Zr6CrV2 (P-62m) / ML-DFT-r2SCAN / largest local spin moment inside an integration sphere: 2.53 Bohr magnetons
Al8C8CoSc16Ti7 (P42/mmc) / ML-DFT-r2SCAN / largest local spin moment inside an integration sphere: 0.96 Bohr magnetons
CrO6SeSr (P-31c) / ML-DFT-r2SCAN / largest local spin moment inside an integration sphere: 1.67 Bohr magnetons
Ho3Mn2O14Rh3Ta3 (I41/amd) / ML-r²SCAN+U (remark: 4f moments left out) / largest local spin moment inside an integration sphere: 4.18 Bohr magnetons
CaMn4N2P2Sr (C2/c) / ML-DFT-r2SCAN / largest local spin moment inside an integration sphere: 3.04 Bohr magnetons
CaGaIrMg (Pmmm) / ML-DFT-r2SCAN / largest local spin moment inside an integration sphere: 0.20 Bohr magnetons
Bi6FeO18Ta3 (P1) / ML-r²SCAN+U / largest local spin moment inside an integration sphere: 3.95 Bohr magnetons
AgAl6Fe6 (Immm) / ML-DFT-r2SCAN / largest local spin moment inside an integration sphere: 2.46 Bohr magnetons
NiO7P2 (P21) / ML-r²SCAN+U / largest local spin moment inside an integration sphere: 1.44 Bohr magnetons
Ba6Fe(CN2)2N3 (Pbcm) / ML-DFT-r2SCAN / largest local spin moment inside an integration sphere: 2.25 Bohr magnetons
Ca2MnAl2Si3O13 (P21/m) / ML-r²SCAN+U / largest local spin moment inside an integration sphere: 2.65 Bohr magnetons
Co7Y3Zn2 (R-3m) / ML-DFT-r2SCAN / largest local spin moment inside an integration sphere: 1.82 Bohr magnetons
C3Hf2Mn4Zn3 (C2/c) / ML-DFT-r2SCAN / largest local spin moment inside an integration sphere: 2.41 Bohr magnetons
CaCrY3 (C2/m) / ML-DFT-r2SCAN / largest local spin moment inside an integration sphere: 3.55 Bohr magnetons
Cl5MnRbSr (C2/c) / ML-r²SCAN+U+rVV10 / largest local spin moment inside an integration sphere: 4.35 Bohr magnetons
Ce4Ga20NiPd (I4/mmm) / ML-DFT-r2SCAN / largest local spin moment inside an integration sphere: 1.02 Bohr magnetons
CaMnN4Ti2 (Cmcm) / ML-DFT-r2SCAN / largest local spin moment inside an integration sphere: 2.78 Bohr magnetons
Ba4CaV3O12 (P-1) / ML-r²SCAN+U / largest local spin moment inside an integration sphere: 0.63 Bohr magnetons
Bi2Fe2Al2O9 (Pbam) / ML-DFT-r2SCAN / largest local spin moment inside an integration sphere: 3.85 Bohr magnetons
Ba2O27Si9Sr4U3 (Cmmm) / ML-r²SCAN+U / largest local spin moment inside an integration sphere: 2.02 Bohr magnetons
Cu2UO2(PO4)2 (C2/m) / ML-r²SCAN+U / largest local spin moment inside an integration sphere: 0.75 Bohr magnetons
Hf6Sb2V (P-62m) / ML-DFT-r2SCAN / largest local spin moment inside an integration sphere: 0.86 Bohr magnetons
IrLi2Na6O8Os (P42/mnm) / ML-DFT-r2SCAN / largest local spin moment inside an integration sphere: 0.84 Bohr magnetons
Ba5Fe4Se11 (Pmn21) / ML-r²SCAN+rVV10 / largest local spin moment inside an integration sphere: 3.52 Bohr magnetons
CuMgO2 (Cmme) / ML-DFT-r2SCAN / largest local spin moment inside an integration sphere: 0.58 Bohr magnetons
O12PuY6 (R-3) / ML-DFT-r2SCAN / largest local spin moment inside an integration sphere: 2.01 Bohr magnetons
AgAlAuNiRh4 (P-6) / ML-DFT-r2SCAN / largest local spin moment inside an integration sphere: 0.97 Bohr magnetons
HfNiSb4 (P2/m) / ML-DFT-r2SCAN / largest local spin moment inside an integration sphere: 0.31 Bohr magnetons
C3CaCrK3N2Re (P4/mbm) / ML-DFT-r2SCAN / largest local spin moment inside an integration sphere: 1.59 Bohr magnetons
AuHf4V (P4/mmm) / ML-DFT-r2SCAN / largest local spin moment inside an integration sphere: 2.19 Bohr magnetons
Ba4CaMo3O12 (Immm) / ML-r²SCAN+U / largest local spin moment inside an integration sphere: 0.86 Bohr magnetons
AuMn3Pd12 (P4/mmm) / ML-DFT-r2SCAN / largest local spin moment inside an integration sphere: 4.21 Bohr magnetons